| formula | space group | system | theory | remark | result |
|---|---|---|---|---|---|
| CuH3C5O3S | P-1, triclinic | - | ML-HSE06 | - | predicted bandgap energy 2.71 eV |
| amorphous Al/Ti-doped SiO2 (7 cation % Al and 4 cation % Ti) | - | - | ML-r2SCAN | a learned potential made the glass | predicted bandgap energy with band tails included 3.89 eV |
| KSc4O2N3 | R-3m, rhombohedral | - | ML-r2SCAN | - | ε∞ 6.04 |
| Ba2LaBiO6 | C2/m, monoclinic | (100) slab, from the bulk band edges | ML-r2SCAN | - | ionisation energy 4.81 eV |
| Sr5PbO6 | C2/m | at 300 K | ML-r2SCAN | - | isotopically pure lattice thermal conductivity 2.59 W/m·K |
| TiFe2O6 | Amm2, orthorhombic | - | ML-r2SCAN+U | without LO-TO splitting | highest-frequency Γ mode without LO–TO splitting 798 cm^-1 |
| SrZnTeO5 | C2/c | neutral O vacancy, O-rich | ML-r2SCAN | - | ΔEf 2.65 eV |
| amorphous SiO2/HfO2 stack with an oxide layer whose cations are 50% scandium and 50% vanadium | - | - | ML-r2SCAN | a learned potential made the glass; this method failed a lab check; the HfO2 is largely crystalline | ΔVT -0.157 V |
| Ir4Ni5 | I4/mmm, tetragonal | - | ML-PBEsol | - | room-temperature resistivity 20.8 μΩ cm |
| Pnnm Pd2B (101)/F-43m AlP (110) stack | - | - | ML-r2SCAN+rVV10 with HSE06 band edges | this method failed a lab check | n-type SBH 0.87 eV |
| K3Mg3SbAs2 | Cmme, orthorhombic | temperature: 300 | ML-r2SCAN | - | isotope-pure κph at T = 300 K, averaged over directions (BTE, r2SCAN) 2.34 W/m·K |
| Pt2SbCd | Pmmn | - | ML-HSE06 | - | predicted bandgap energy 0.00 eV |
| P-3m1 Pr2O2S (0001)/Fm-3m LiF (100) stack | - | - | ML-r2SCAN+rVV10 with HSE06 band edges | 4f levels left out | Ev(Pr2O2S) - Ev(LiF) 3.88 eV |
| C8H12IP3 | P-1, triclinic | - | ML-HSE06 | - | predicted bandgap energy 4.03 eV |
| FrMnAlF6 | Pnma, orthorhombic | - | ML-HSE06 | - | predicted bandgap energy 5.56 eV |
| LiAg3N4O12 | Pnma, orthorhombic | for T = 300 K | ML-r2SCAN | - | isotopically pure lattice thermal conductivity 0.65 W/m·K |
| C7H7CoNO6 | C2/c | (111) surface | ML-r2SCAN+rVV10 | - | ionisation energy 5.02 eV |
| Cu3Mn2O8 | P-1, triclinic | - | ML-r2SCAN+U+rVV10 | - | modulus of rigidity 37.7 GPa |
| CaCu2Ga5 | Immm, orthorhombic | (100) slab | ML-r2SCAN | - | E_surf 0.87 J m-2 |
| Sc2Pd3Al9 | C2/c | - | ML-r2SCAN | - | B0 122 GPa |
| K4U4S7O7 | P3_121, trigonal | (01-12) slab | ML-r2SCAN+U+rVV10 | - | ionisation energy 5.14 eV |
| ScYTeO6 | P-31c, trigonal | - | ML-HSE06 | - | predicted bandgap energy 5.31 eV |
| KTa0.5Nb0.5O3/LaLuO3 on Ba0.5Sr0.5TiO3(001) | - | - | an ML model of a dielectric-dependent hybrid + SOC | this method failed a lab check | Ec(LaLuO3) - Ec(KTa0.5Nb0.5O3) 3.70 eV |
| Fm-3m PbSe (110)/R3m BaTiO3 (11-20) stack | - | - | ML-r2SCAN+rVV10 with HSE06 band edges | - | Ev(PbSe) - Ev(BaTiO3) 2.67 eV |